# Properties predicted by machine learning for materials that may not exist

* Bi5Ti3HfO15 (P2, #3): ML-r2SCAN+U predicted minimum direct energy gap 0.67 eV
* Pt5MnAs (P4/mmm, #123): ML-DFT-r2SCAN DOS(E_F) 0.390 per eV per atom